Rough figures, taken from calculations and perturbed at random

monoclinic HfO2, Sn replacing a Hf atom next to an O atom at an interstitial site by approximate HSE06 → binding energy for all-neutral constituents 0.2 eV
bulk hexagonal BN, nearest-neighbour pair of N occupying one B site and one O atom in place of a host N atom by approximate HSE06 → ε(+1/0) above the valence band maximum 1.94 eV
diamond-cubic Ge [Fd-3m], 1NN complex of C occupying one Ge site with C at a site normally held by Ge by approximate HSE06 → complex binding energy for total charge -1 -0.64 eV
diamond cubic Si [Fd-3m], nearest-neighbor pair of indium in place of one silicon atom and a boron atom occupying a silicon site by approximate HSE06 → binding energy (positive if they attract) (B_Si(-1) + In_Si(0) → B_Si–In_Si(-1)) 0.18 eV